Estimated by a model fitted to DFT

Task: estimate the ML-estimated r²SCAN+rVV10 result for I4/mcm TiSb2 (101) on top of P-62m Pt2Ge (10-10).
Answer: work of separation W_sep 2.48 J/m^2

Task: estimate the ML-estimated r²SCAN+rVV10 result for I4/mmm Sr4As2O (001) on top of R-3c Fe2O3 (10-11).
Answer: work of separation W_sep 1.94 J/m^2

Task: estimate the ML-estimated r²SCAN+rVV10 result for I-42m V3S(101) on Im-3m Ta(110).
Answer: work of separation W_sep 4.2 J/m^2

Q: What does ML-estimated r²SCAN+rVV10 give for I41md TaAs (001) on top of P42/mnm ZnF2 (100) (remark: this method failed a lab check: work of separation)?
A: The work of separation W_sep is 2.67 J/m^2.

Q: What does ML-estimated r²SCAN+rVV10 give for P6/mmm FeSn (20-21) on top of Pm-3m ScRh3 (110)?
A: The work of separation W_sep is 3.2 J/m^2.

Task: estimate the ML-estimated r²SCAN+rVV10 result for Imma BaAg2(011) on Fm-3m Mg2Ge(110) (remark: this method failed a lab check: work of separation).
Answer: work of separation W_sep 1.1 J/m^2

Q: What does ML-estimated r²SCAN+rVV10 give for Pnma Cr3C(010) on Fm-3m BaF2(111) (remark: this method failed a lab check: work of separation)?
A: The work of separation W_sep is 1.07 J/m^2.

Task: estimate the ML-estimated r²SCAN+rVV10 result for Fm-3m Pb (111) on top of I4/mmm SrGa4 (101).
Answer: work of separation W_sep 1.19 J/m^2

Q: What does ML-estimated r²SCAN+rVV10 give for P42/mnm RuO2 (110) on top of P4/mbm YB4 (001)?
A: The work of separation W_sep is 4.55 J/m^2.

Q: What does ML-estimated r²SCAN+rVV10 give for P-6m2 WN (10-10) on top of Pnma BaI2 (101) (remark: this method failed a lab check: work of separation)?
A: The work of separation W_sep is 0.4 J/m^2.

Q: What does ML-estimated r²SCAN+rVV10 give for Fm-3m Au(100) on I4/mcm V5Si3(101)?
A: The work of separation W_sep is 3.35 J/m^2.

Q: What does ML-estimated r²SCAN+rVV10 give for P4/mmm PdHg (101) on top of I-4 Ti3Ge (110)?
A: The work of separation W_sep is 2.6 J/m^2.

Task: estimate the ML-estimated r²SCAN+rVV10 result for Fm-3m Al (100) on top of P-3m1 PtTe2 (0001).
Answer: work of separation W_sep 0.74 J/m^2

Q: What does ML-estimated r²SCAN+rVV10 give for Im-3m Fe (110) on top of P3221 SiO2 (10-11) (remark: this method failed a lab check: work of separation)?
A: The work of separation W_sep is 2.6 J/m^2.

Task: estimate the ML-estimated r²SCAN+rVV10 result for Fm-3m LaMg3(100) on P63/mmc Hf3Al3C5(0001).
Answer: work of separation W_sep 1.98 J/m^2

Task: estimate the ML-estimated r²SCAN+rVV10 result for Im-3m Mo (100) on top of Cmce BaB2Se6 (001) (remark: this method failed a lab check: work of separation).
Answer: work of separation W_sep 2.85 J/m^2